At the ML-r²SCANh level, CsCaTiTaO6 (Pc) shows an ε∞ of 4.21.
According to ML-r²SCAN, RbSr(O2)2 (P321) has an ε∞ of 2.88.
At the ML-HSE level, Pr3Sb5S12 (I-43m) shows an ε∞ of 8.3.
According to ML-PBE0, Ac2MgTiO6 (P21/c) has an ε∞ of 4.40.
At the ML-r²SCAN and r²SCAN+rVV10 level, LiIn2AsSe2 (I-4m2) shows an ε∞ of 7.19.
At the ML-r²SCAN level, CaPb2BrClO2 (Pnma) shows an ε∞ of 4.29.
According to ML-HSE, SrAu2SiTe4 (I222) has an ε∞ of 8.2.
According to ML-HSE, RaYCuSe3 (Cmcm) has an ε∞ of 6.23.